Machine-learning estimates, not calculations

With estimated HSE06 hybrid DFT, we obtain for a Cr<sub>i</sub>-Ag<sub>Si</sub> pair in c-Si a binding energy (positive if they attract) (between neutral defects) of 1.76 eV.

Calculations on a H<sub>i</sub>-Si<sub>Sn</sub> pair in cassiterite (O<sub>2</sub>Sn) with surrogate HSE06 hybrid DFT yield a binding energy (positive if they attract) (between neutral defects) of 0.49 eV.